Estimates, from a fitted model

For each compound: ML-estimated band gap energy [eV]; ML-estimated room-temperature thermal conductivity [W/mK]; ML-estimated static dielectric constant
Sn0.75Ge0.25Se, 0.91 0.9 31
AsBiK2Se5, 1.37 0.54 17
RbI0.4Cl0.6, 6.64 1.6 4.9
Fe0.12Ga1.88Se2O7, 3.54 2.9 9
KRb3W2O8, 5.53 1.2 6.6
Sr0.3Ba0.7MnO3, 2.24 2.2 33
LiGe2BiO6, 3.62 1.8 14
CsPbI1.8Br1.2, 2.08 0.25 18
Mg3Ta2N6, 2.08 5.8 32
KTbSe2, 3.02 2.7 11
EuCu3V4O12, 0.35 3.0 46
NaGaSi3Se8, 2.83 0.9 9
Li2HgGeSe4 [#7], 1.72 1.2 12
In1.9Ga0.1HgSe4, 1.41 1.1 13
F2, 6.13 2.3 2.8
RbZnIBr2, 4.39 0.45 6.5
NaAgS, 1.68 0.9 13
SnTeRh, 0.60 5.6 34
Se0.99Ti0.01O2, 3.97 2.5 11
Na2Ga1.9Cu0.1SnS6, 2.57 1.3 8
Ce4.9B0.1Ca6.33S7O4, 1.44 1.6 15
Ba2HfZr0.25Ti0.75O6, 3.47 3.9 66
LiVRb2Br6, 2.18 0.64 6.9
SiC0.75Sn0.25, 1.44 37 12